At the ML model of the study of adsorption in HSE06+D4 (starting from r2SCAN's structures) level, the (010) surface of CuCo6Al5 [Cmmm] shows an adsorption energy ΔE_O calculated with HSE06+D4 of -0.66 eV.

At the ML-DFT-r2SCAN level, the (131) face of orthorhombic Ge4O14Os3 [Cmmm, orthorhombic] shows a r²SCAN adsorption energy of H of -1.31 eV.

At the ML-RPBE level, the (102) surface of MoNb2 [Pnma] shows a DFT (RPBE) adsorption energy for N* of -2.07 eV.

According to ML-RPBE, the (100) face of orthorhombic nickel tin oxide (Ni7Sn3O2) [Cmmm, orthorhombic] has a DFT (RPBE) adsorption energy for N* of 0.83 eV.

At the ML-RPBE level, the (112) face of tetragonal CrPd6Cu intermetallic [P4/mmm, tetragonal] shows a DFT (RPBE) adsorption energy for H* of -0.41 eV.

According to ML-DFT-r2SCAN, the (20-21) face of hexagonal scandium manganese germanide (Sc2Mn3Ge) [P63/mmc, hexagonal] has a r²SCAN adsorption energy of F of -2.81 eV.

According to ML-RPBE, the (001) face of tetragonal barium iridium arsenide (BaIr2As2) [P4/mmm, tetragonal] has a DFT (RPBE) adsorption energy for H* of 0.16 eV.

According to an ML model of the study of adsorption in HSE06 (starting from r2SCAN's structures), the (100) face of orthorhombic Rh13Ru3 intermetallic [Amm2, orthorhombic] has an Ead of H using HSE06 of -0.82 eV.